These calculated values have been blurred a little, so none is exact

Formula	Space group	System	Theory	Result
silicon	-	oxygen atom at an interstitial site beside substitutional indium on the silicon sublattice	approximate HSE06	neutral-state association energy 0.42 eV
monoclinic HfO2	P21/c	nearest-neighbor pair of a Zr atom occupying a Hf site and Si on the Hf site	approximate HSE06	fixed-charge binding energy for Si_Hf(+1) + Zr_Hf(0) → Si_Hf–Zr_Hf(+1) 0.17 eV
4H-SiC	-	nearest-neighbour pair of substitutional B on the Si site and a vacant C site	approximate HSE06	binding energy (positive if they attract) (Fermi level at mid-gap) 2.31 eV
α-Al2O3	-	complex of a Ga atom occupying an Al site and a Zr atom occupying an Al site	approximate HSE06	binding energy with the Fermi level at the valence band's top -0.2 eV
wurtzite AlN	-	nearest-neighbor pair of S replacing a N atom and Li on the Al site	approximate HSE06	binding energy (positive if they attract) (Li_Al(+1) + S_N(+1) → Li_Al–S_N(+2)) 1.22 eV